Surrogate-model predictions

compound; theory; remark; work of separation [J/m²]
Pm-3m NiAl(110) on R-3c InBO3(10-11); surrogate r²SCAN+rVV10; this method failed a lab check: work of separation; 1.25
I4/mmm In(110) on I4/mmm WSi2(110); surrogate r²SCAN+rVV10; -; 1.76